Surrogate-model predictions

Compound & Space group & Case & Functional & Result \\
\hline
β-Ga2O3 & - & Mg_Ga substitutional defect with interstitial Cr as its nearest neighbour & ML-predicted HSE06 & binding energy in the neutral charge state 3.67 eV \\
zinc-blende CdTe & - & Na substituting for Cd next to a Sn_Cd substitution & estimated HSE06 & association energy for Na_Cd(-1) + Sn_Cd(0) → Na_Cd–Sn_Cd(-1) 0.12 eV \\
zinc-blende SiGe & - & S_Ge substitutional defect and an extra O atom between lattice sites side by side, an ordered alloy & estimated HSE06 & pair binding energy at total charge +2 0.38 eV \\
zinc-blende ZnSe & F-43m & F_Se-Sn_Zn complex & surrogate HSE06 & binding energy (positive if they attract) (F_Se(-1) + Sn_Zn(0) → F_Se–Sn_Zn(-1)) 1.35 eV \\